Machine-learning estimates (not simulated directly).

ML-r2SCAN+rVV10 run on non-crystalline Ge–Sb–Te–S (17 at.% Ge, 16 at.% Sb, 36 at.% Te and 31 at.% S) (remark: a learned potential made the glass) finished: density ρ = 4.63 g/cm^3
ML-r2SCAN+rVV10 run on non-crystalline Ti–In–Te (42 at.% Ti, 23 at.% In and 35 at.% Te) (remark: a learned potential made the glass) finished: density ρ = 5.76 g/cm^3
ML-r2SCAN meta-GGA run on non-crystalline Zr–Si–N (39 at.% Zr, 48 at.% Si and 13 at.% N) (remark: a learned potential made the glass) finished: density ρ = 5.14 g/cm^3
ML-r2SCAN+rVV10 run on non-crystalline germanium indium aluminum oxide (In/(Ge+In+Al) = 0.26, Al/(Ge+In+Al) = 0.24) (remark: a learned potential made the glass) finished: density ρ = 4.79 g/cm^3
ML-r2SCAN meta-GGA run on a-Fe–Co–B (42 at.% Fe, 39 at.% Co and 19 at.% B) (remark: a learned potential made the glass) finished: density ρ = 7.84 g/cm^3
ML-r2SCAN meta-GGA run on amorphous Fe53B40Ni7 (remark: a learned potential made the glass) finished: density ρ = 7.00 g/cm^3
ML-r2SCAN+rVV10 run on amorphous Hf52Ti29Si13Zr6 oxide (remark: a learned potential made the glass) finished: density ρ = 6.77 g/cm^3
ML-r2SCAN meta-GGA run on a-Co–B (92 at.% Co and 8 at.% B) (remark: a learned potential made the glass) finished: density ρ = 8.71 g/cm^3
ML-r2SCAN+rVV10 run on amorphous Al67In24Zn9 oxide (remark: a learned potential made the glass) finished: density ρ = 4.34 g/cm^3
ML-r2SCAN+rVV10 run on amorphous As12Ge12Se76 (remark: a learned potential made the glass) finished: density ρ = 4.24 g/cm^3
ML-r2SCAN+rVV10 run on a-Nb–Ga (88 at.% Nb and 12 at.% Ga) (remark: a learned potential made the glass) finished: density ρ = 8.10 g/cm^3
ML-r2SCAN+rVV10 run on amorphous Ti67Bi25B8 oxide (remark: a learned potential made the glass) finished: density ρ = 5.37 g/cm^3
ML-r2SCAN+rVV10 run on non-crystalline silicon strontium oxide (Sr/(Si+Sr) = 0.32) (remark: a learned potential made the glass) finished: density ρ = 3.12 g/cm^3
ML-r2SCAN+rVV10 run on amorphous Lu64Nb36 oxide (remark: a learned potential made the glass) finished: density ρ = 7.53 g/cm^3
ML-r2SCAN+rVV10 run on non-crystalline Ge–Si–Sb–Se (11 at.% Ge, 52 at.% Si, 25 at.% Sb and 12 at.% Se) (remark: a learned potential made the glass) finished: density ρ = 4.27 g/cm^3
ML-r2SCAN+rVV10 run on amorphous Sb35Zr25Nb40 (remark: a learned potential made the glass) finished: density ρ = 7.39 g/cm^3